Estimates from a network trained on simulations for possibly hypothetical materials (not calculations).

Task: estimate the ML-r²SCAN+rVV10 result for amorphous As6Se60S34 (remark: a learned potential made the glass).
Answer: mass density 3.5 g/cm^3

Q: What does ML-r2SCAN give for amorphous Co70B17Nb8Te5 (remark: a learned potential made the glass)?
A: The mass density is 8.4 g/cm^3.

Q: What does ML-r²SCAN+rVV10 give for 54.5Y2O3·13.6Ta2O5·13.6Al2O3·18.2HfO2 glass (remark: a learned potential made the glass)?
A: The mass density is 6.0 g/cm^3.

Task: estimate the ML-r2SCAN result for non-crystalline Hf76Ga7B17 (remark: a learned potential made the glass).
Answer: mass density 12.9 g/cm^3

Q: What does ML-r²SCAN+rVV10 give for amorphous Zr39Si38Ge23 oxide (remark: a learned potential made the glass)?
A: The mass density is 3.8 g/cm^3.

Q: What does ML-r²SCAN+rVV10 give for 83.2SnO2·8.1La2O3·8.6ZrO2 glass (remark: a learned potential made the glass)?
A: The mass density is 6.4 g/cm^3.

Task: estimate the ML-r²SCAN+rVV10 result for 72.6SiO2·22.9P2O5·4.5B2O3 glass (remark: a learned potential made the glass).
Answer: mass density 2.3 g/cm^3

Task: estimate the ML-r²SCAN+rVV10 result for (TiO2)0.72(TeO2)0.28 glass (remark: a learned potential made the glass).
Answer: mass density 4.4 g/cm^3

Task: estimate the ML-r²SCAN+rVV10 result for 78.4ZnO·13.6Al2O3·8SnO2 glass (remark: a learned potential made the glass).
Answer: mass density 5.0 g/cm^3

Q: What does ML-r²SCAN+rVV10 give for Ta15Se85 glass (remark: a learned potential made the glass)?
A: The mass density is 5.0 g/cm^3.

Task: estimate the ML-r²SCAN+rVV10 result for 60.1SnO2·36.3ZnO·3.6Al2O3 glass (remark: a learned potential made the glass).
Answer: mass density 6.2 g/cm^3

Task: estimate the ML-r²SCAN+rVV10 result for amorphous Ge60Ga14Se26 (remark: a learned potential made the glass).
Answer: mass density 5.1 g/cm^3

Q: What does ML-r2SCAN give for non-crystalline Zr49Al23B28 (remark: a learned potential made the glass)?
A: The mass density is 5.3 g/cm^3.

Q: What does ML-r²SCAN+rVV10 give for 39.9B2O3·60.1ZnO glass (remark: a learned potential made the glass)?
A: The mass density is 3.6 g/cm^3.

Task: estimate the ML-r²SCAN+rVV10 result for Si0.5La0.41Zr0.09O1.49N0.203 glass (remark: a learned potential made the glass).
Answer: mass density 4.6 g/cm^3

Task: estimate the ML-r²SCAN+rVV10 result for Si0.54Al0.22Mg0.16W0.08O1.272N0.359 glass (remark: a learned potential made the glass).
Answer: mass density 3.3 g/cm^3